# Estimates from a network trained on simulations for materials that may not exist (not first-principles results)

Formula  Symmetry  Method  Enthalpy of formation [eV atom⁻¹]
AgMg5Se6  C2/m  ML-r²SCAN  -1.22